compound, space group, system, functional, remark, result
Ga₂LaO₆Y, "P4/mmm, tetragonal", -, ML-r2SCAN meta-GGA, -, hole effective mass mp* 1.4 m_e
Mo₂O₁₁Se₁₁Te₂V₄, "Cm, monoclinic", -, ML-r2SCAN+U and HSE06, -, total (electronic + ionic) dielectric constant 13
"interface of β-AlGaO₃ with β-Al₀.₇₅In₀.₂₅GaO₃, pseudomorphic on β-Al₁.₂₅Ga₀.₇₅O₃(001)", -, -, an ML model of a dielectric-dependent hybrid+SOC, this method failed a lab check, VBO (β-AlGaO₃ relative to β-Al₀.₇₅In₀.₂₅GaO₃) -0.2 eV
MgSe₂Zn, "P3m1, trigonal", vanadium atom occupying a Zn lattice site, ML-r2SCAN+rVV10 with HSE06 band edges, further charges may be stable, (+/0) defect level above the top of the valence band 1.5 eV
GaTe monolayer/AuAl₂(111), -, -, ML-r2SCAN+rVV10, -, unrelaxed W_sep 0.4 J/m²
KPaO3, Pnma, -, ML-r2SCAN meta-GGA, -, E_form -3.4 eV atom⁻¹
tetragonal AgInS₂(110)/anti-Ruddlesden-Popper Ca₄P₂O(001) heterointerface, -, -, ML-r2SCAN+rVV10 with HSE06 band edges, -, VBO (AgInS₂ relative to Ca₄P₂O) -0.5 eV
FNbO, "R3̄, rhombohedral", -, ML-r2SCAN+U, -, predicted band-gap energy 0.5 eV
HfP₂Sc(100) slab, "I4₁/amd, tetragonal", -, ML-r2SCAN meta-GGA, -, E_vac − EF 3.7 eV
Si₁₅Ga₇Ge₈Hf₇₀ metallic glass, -, -, an ML model of a learned potential, -, density ρ 5.5 g/cm³
N₂TaV(010) slab, "Cm, monoclinic", -, ML-r2SCAN meta-GGA, -, E_vac − EF 4.0 eV
YSc2Ru3, P4/mmm, -, ML-r2SCAN meta-GGA, -, bulk modulus 138 GPa